Rough figures, taken from calculations and perturbed at random

Within approximate HSE06, one S atom in place of a host O atom adjacent to one Mg atom in place of a host Hf atom in baddeleyite-type HfO2 is found to have an energy of the 0/-2 transition above the valence band top of 2.31 eV.
Within approximate HSE06, Br(i) in the +1 charge state in rutile SnO2 is found to have an energy barrier for diffusion (excluding formation) (along [0 0 1]) of 1.07 eV.
Within approximate HSE06, W on In's site next to Zr on In's site in bixbyite In2O3 is found to have a complex binding energy, W_In(+3) + Zr_In(+1) → W_In–Zr_In(+4) of -0.94 eV.
Ga_int(+1) in germanium was studied in approximate r2SCAN, where its diffusion barrier (in all three dimensions) equals 1.81 eV.
Within approximate HSE06, a nearest-neighbor pair of interstitial N and P on the Si site in 4H-SiC (space group P63mc) (remark: N_i can rearrange into a lower defect) is found to have a binding energy of the pair in charge state +1 of 1.05 eV.
Within approximate HSE06, a nearest-neighbor pair of scandium at a titanium site and scandium in place of one titanium atom in tetragonal SrTiO3 (remark: sensitive to the host's soft mode; the perfect host can distort, which the reference lacks) is found to have a binding energy (positive if they attract) (Sc_Ti(-1) + Sc_Ti(-1) + 2 h⁺ → Sc_Ti–Sc_Ti(0)) of -0.19 eV.
Within approximate HSE06, interstitial O beside Hf at an In site in InGaZnO4 (space group P2/m) (an ordered alloy) is found to have a binding energy in the neutral charge state of 0.23 eV.
A carbon atom occupying a lanthanum site in hexagonal La2O3 was studied in approximate HSE06 (remark: a lower state of C_La(+2) may be missing; C_La can rearrange into a lower defect), where its transition level for +2/+1 relative to the VBM equals 0.65 eV.
O on Se's site next to interstitial H in 2H-WSe2 was studied in approximate HSE06, where its thermodynamic charge transition level (+1/0) from the valence band equals 1.24 eV.
Within approximate HSE06, the N_O substitutional defect next to the Cu_i defect in alpha-Al2O3 (space group R-3c) is found to have a complex binding energy for total charge +1 of 1.84 eV.
Within approximate HSE06, a vacancy on the O site paired with the Si vacancy in α-quartz SiO2 (remark: v_O–v_Si(-4) may not be converged; v_Si(-4) may not be converged) is found to have a binding energy for v_O(0) + v_Si(-4) → v_O–v_Si(-4) of 1.44 eV.
C on O's site next to interstitial H in β-Ga2O3 was studied in approximate HSE06, where its +3/+1 transition level relative to the CBM (downward) equals 1.79 eV.